Estimated by a model fitted to DFT

Within estimated r2SCAN+rVV10, Fd-3m ScNi2(110) on I-42d CuInSe2(110) (remark: this method failed a lab check: work of separation) is found to have a separation work of 2.51 J/m2.

Within estimated r2SCAN+rVV10, a calcium iodide (0001) [P-3m1]/zirconium molybdate (20-1) [C2/c] junction is found to have a separation work of 0.25 J/m2.

Within estimated r2SCAN+rVV10, a tantalum diboride (10-12) [P6/mmm]/zirconium disulfide (0001) [P-3m1] junction (remark: this method failed a lab check: work of separation) is found to have a separation work of 1.32 J/m2.

Within estimated r2SCAN+rVV10, a molybdenum (111) [Im-3m]/YPd3 (111) [Pm-3m] junction is found to have a separation work of 3.29 J/m2.

P-3m1 La2O3(01-11) on Fm-3m Li2Te(111) was studied in estimated r2SCAN+rVV10, where its separation work equals 0.7 J/m2.

a gallium phosphide (111)B [F-43m]/MgAl2Se4 (0001) [R-3m] junction was studied in estimated r2SCAN+rVV10, where its separation work equals 0.31 J/m2.

Within estimated r2SCAN+rVV10, a CsS (010) [Immm]/CuPN2 (100) [I-42d] junction is found to have a separation work of 0.87 J/m2.

Within estimated r2SCAN+rVV10, Cmc21 HfGeTe4(010) on C2/c LuNbO4(010) is found to have a separation work of 0.21 J/m2.